Machine-learning estimates, not calculations

| Formula | Theory | Remark | Result |
|---|---|---|---|
| cubic SrTiO3(100)/rhombohedral LaCuO2(01-12) | estimated r2SCAN+rVV10 | - | ideal work of separation (W_sep) 1.62 J/m^2 |
| cubic ZrC(100)/tetragonal Bi2MgO6(110) | estimated r2SCAN+rVV10 | this method failed a lab check: work of separation | ideal work of separation (W_sep) 5.47 J/m^2 |
| cubic TmIn3(100)/cubic Mo(100) | estimated r2SCAN+rVV10 | - | ideal work of separation (W_sep) 3.93 J/m^2 |
| Ag(001) on NaF(110) (rock salt structure) | estimated r2SCAN+rVV10 | this method failed a lab check: a work of adhesion's change between two substrates | separation work 0.49 J/m^2 |
| cubic Co2FeGa(100)/cubic AlAs(100) | estimated r2SCAN+rVV10 | this method failed a lab check: work of separation | ideal work of separation (W_sep) 2.78 J/m^2 |
| Pnnm Pd2B(010) on Pnma IrGe(011) | estimated r2SCAN+rVV10 | - | ideal work of separation (W_sep) 2.27 J/m^2 |
| P3121 IrGe4(0001) on P6/mmm ScB2(0001) | estimated r2SCAN+rVV10 | - | ideal work of separation (W_sep) 3.63 J/m^2 |
| hexagonal BaAg5(0001)/cubic LiF(100) | estimated r2SCAN+rVV10 | this method failed a lab check: work of separation | ideal work of separation (W_sep) 0.45 J/m^2 |
| monoclinic Ga2Se3(010)/tetragonal HgCdTe2(001) [zincblende (100)] | estimated r2SCAN+rVV10 | - | ideal work of separation (W_sep) 0.29 J/m^2 |
| Pnma CoB(110) on Pm-3m YPt3(100) | estimated r2SCAN+rVV10 | - | ideal work of separation (W_sep) 4.27 J/m^2 |
| tetragonal TiAl(101)/trigonal HfTe2(0001) | estimated r2SCAN+rVV10 | - | ideal work of separation (W_sep) 0.88 J/m^2 |
| Fm-3m RbBr(100) on Fm-3m MgS(100) | estimated r2SCAN+rVV10 | - | ideal work of separation (W_sep) 0.23 J/m^2 |
| Ga(010) on Pt-ended PtCoO2(0001) (delafossite structure) | estimated r2SCAN+rVV10 | this method has passed no lab check, and failed one on pairs that react | separation work 4.54 J/m^2 |
| cubic Fe3Si(110)/orthorhombic MoO3(100) | estimated r2SCAN+rVV10 | this method failed a lab check: work of separation | ideal work of separation (W_sep) 2.25 J/m^2 |
| cubic LaAlO3(110)/cubic ZnSe2(110) | estimated r2SCAN+rVV10 | - | ideal work of separation (W_sep) 0.75 J/m^2 |
| cubic Li(110)/orthorhombic SrCaSi(100) | estimated r2SCAN+rVV10 | this method failed a lab check: work of separation | ideal work of separation (W_sep) 0.9 J/m^2 |
| P6/mmm LaGa2(0001) on Fd-3m TiW(111) [bcc (111)] | estimated r2SCAN+rVV10 | - | ideal work of separation (W_sep) 3.61 J/m^2 |
| tetragonal WSi2(001)/hexagonal TaB2(10-11) | estimated r2SCAN+rVV10 | - | ideal work of separation (W_sep) 2.71 J/m^2 |
| Cmc21 MoP2(010) on Fm-3m MgSe(100) | estimated r2SCAN+rVV10 | this method failed a lab check: work of separation | ideal work of separation (W_sep) 0.34 J/m^2 |
| interface between Y(0001) and MnP-structured PtSi(011) | estimated r2SCAN+rVV10 | this method has passed no lab check, and failed one on pairs that react | separation work 3.49 J/m^2 |
| rhombohedral As(0001)/cubic Ir(110) | estimated r2SCAN+rVV10 | - | ideal work of separation (W_sep) 2.77 J/m^2 |
| cubic CaS(100)/cubic MgTe2(110) | estimated r2SCAN+rVV10 | - | ideal work of separation (W_sep) 0.42 J/m^2 |
| orthorhombic ScSi(010)/rhombohedral La4Ti3O12(01-12) | estimated r2SCAN+rVV10 | this method failed a lab check: work of separation | ideal work of separation (W_sep) 1.55 J/m^2 |
| orthorhombic GeS(100)/rhombohedral KLaO2(0001) | estimated r2SCAN+rVV10 | - | ideal work of separation (W_sep) 0.23 J/m^2 |